Surrogate-model predictions

Task: estimate the ML-predicted r2SCAN+rVV10 result for the MnP-structured PtSi (011)/Sb (0001) interface (remark: this method has passed no lab check, and failed one on pairs that react).
Answer: interface separation energy 0.88 J m-2

Task: estimate the ML-predicted r2SCAN+rVV10 result for hexagonal La (0001) on fcc Pb (111).
Answer: work of separation per unit area 1.71 J m-2

Task: estimate the ML-predicted r2SCAN+rVV10 result for hexagonal Ru₇B₃ (101̄0) on orthorhombic Ba₂ZnSb₂ (010) (remark: this method failed a lab check: work of separation).
Answer: work of separation per unit area 1.8 J m-2

Task: estimate the ML-predicted r2SCAN+rVV10 result for rhombohedral LaAlO₃ (101̄4) on cubic Dy₂O₃ (110).
Answer: work of separation per unit area 2.07 J m-2

Q: What does ML-predicted r2SCAN+rVV10 give for hexagonal Sm (0001) on trigonal Ti₂O (011̄1)?
A: The work of separation per unit area is 2.45 J m-2.

Task: estimate the ML-predicted r2SCAN+rVV10 result for hexagonal Ta₂GaC (0001) on hexagonal Sc₅Ge₃ (0001).
Answer: work of separation per unit area 3.77 J m-2

Task: estimate the ML-predicted r2SCAN+rVV10 result for I4/mmm MoSi2(001) on Fm-3m CaF2(111) (remark: this method failed a lab check: work of separation).
Answer: work of separation per unit area 0.53 J m-2

Task: estimate the ML-predicted r2SCAN+rVV10 result for orthorhombic Pt₃Ge₂ (100) on δ-Ni₂Si (100).
Answer: work of separation per unit area 3.6 J m-2

Q: What does ML-predicted r2SCAN+rVV10 give for tetragonal Sr₂TiO₄ (001) on cubic KMgF₃ (100)?
A: The work of separation per unit area is 1.98 J m-2.

Q: What does ML-predicted r2SCAN+rVV10 give for orthorhombic BaAg₂ (011) on fcc Pt (111)?
A: The work of separation per unit area is 2.56 J m-2.

Q: What does ML-predicted r2SCAN+rVV10 give for R-3m Bi(0001) on I4/m Ti4O5(101)?
A: The work of separation per unit area is 1.57 J m-2.

Task: estimate the ML-predicted r2SCAN+rVV10 result for Ni(001) on B-ended ScB2(11−21) (aluminium diboride structure) (remark: this method has passed no lab check, and failed one on pairs that react).
Answer: interface separation energy 4.89 J m-2

Task: estimate the ML-predicted r2SCAN+rVV10 result for P6/mmm FeSn(20-21) on Pbca HfO2(010) (remark: this method failed a lab check: work of separation).
Answer: work of separation per unit area 0.98 J m-2

Task: estimate the ML-predicted r2SCAN+rVV10 result for Fm-3m PtIn2(110) on Pnma YAlO3(100) (remark: this method failed a lab check: work of separation).
Answer: work of separation per unit area 0.94 J m-2

Q: What does ML-predicted r2SCAN+rVV10 give for tetragonal MnPd (110) on rhombohedral RbHoSe₂ (0001) (remark: this method failed a lab check: work of separation)?
A: The work of separation per unit area is 0.39 J m-2.

Task: estimate the ML-predicted r2SCAN+rVV10 result for 1T-PtTe₂ (0001) on cubic Tl₂PtCl₆ (111) (remark: this method failed a lab check: work of separation).
Answer: work of separation per unit area 0.38 J m-2